Surrogate-model predictions

| Compound | Theory | Remark | Work of separation [J/m2] |
|---|---|---|---|
| P21/m TiS3(10-1) on Fm-3m ThO2(110) | surrogate r2SCAN+rVV10 | - | 0.65 |
| trigonal IrGe₄(0001)/cubic ScS(100) junction | surrogate r2SCAN+rVV10 | - | 1.52 |
| orthorhombic AuSn₄(010)/orthorhombic Nb₂B₃(010) junction | surrogate r2SCAN+rVV10 | - | 2.56 |
| rhombohedral PdCoO₂(0001)/tetragonal Bi₂O₂Se(103) junction | surrogate r2SCAN+rVV10 | this method failed a lab check: work of separation | 2.5 |
| hexagonal Nd(0001)/cubic V₃Si(110) junction | surrogate r2SCAN+rVV10 | - | 3.36 |
| rhombohedral Ni₃S₂(101̄1)/tetragonal SnO(001) junction | surrogate r2SCAN+rVV10 | this method failed a lab check: work of separation | 0.58 |
| orthorhombic Hf₃AlN(010)/rock-salt ThGe(100) junction | surrogate r2SCAN+rVV10 | - | 2.83 |
| P63/mcm Ta5N6(10-10) on I4/mcm Fe2B(001) | surrogate r2SCAN+rVV10 | - | 4.85 |
| Cmcm Zr3AlN(001) on Fm-3m Ag(111) | surrogate r2SCAN+rVV10 | - | 2.34 |
| MgCu2-type HfMo₂(111)/CrB-type TaB(111) junction | surrogate r2SCAN+rVV10 | - | 5.43 |
| tetragonal FePd(101)/cubic Si(100) junction | surrogate r2SCAN+rVV10 | this method failed a lab check: work of separation | 3.1 |
| monoclinic HfTe₃(001)/cubic Na₂S(111) junction | surrogate r2SCAN+rVV10 | this method failed a lab check: work of separation | 0.34 |
| cubic NiAl(110)/hexagonal LaGa₂(101̄1) junction | surrogate r2SCAN+rVV10 | - | 2.2 |
| tetragonal TiAl(001)/tetragonal K₂PtCl₄(001) junction | surrogate r2SCAN+rVV10 | this method failed a lab check: work of separation | 0.21 |
| C49 HfGe₂(010)/trigonal Ti₆O(0001) junction | surrogate r2SCAN+rVV10 | - | 4.57 |
| I41/amd MoB(001) on C2/m TaAs2(20-1) | surrogate r2SCAN+rVV10 | - | 2.29 |
| P4/mmm FePt(001) on Pm-3m ThTe(111) | surrogate r2SCAN+rVV10 | - | 3.39 |
| I-43d Y2C3(100) on P-4m2 AlInP2(001) [zincblende (100)] | surrogate r2SCAN+rVV10 | this method failed a lab check: work of separation | 2.18 |
| CuZn(110) on MgF2(100) (rutile structure) | surrogate r2SCAN+rVV10 | this method failed a lab check: a work of adhesion's change between two substrates | 0.28 |
| Pm-3m Ti3AlC(100) on Fm-3m Yb(110) | surrogate r2SCAN+rVV10 | - | 1.73 |
| α-Ti₃SiC₂(0001)/TiAl3-type NbGa₃(001) junction | surrogate r2SCAN+rVV10 | - | 4.17 |
| trigonal Ta₂C(0001)/M'-type GdTaO₄(010) junction | surrogate r2SCAN+rVV10 | this method failed a lab check: work of separation | 1.83 |
| P4/mmm TaRu(101) on Cmcm CaTi2O4(021) | surrogate r2SCAN+rVV10 | - | 3.54 |
| hexagonal Mg(101̄0)/hexagonal LaZn₅(0001) junction | surrogate r2SCAN+rVV10 | - | 2.27 |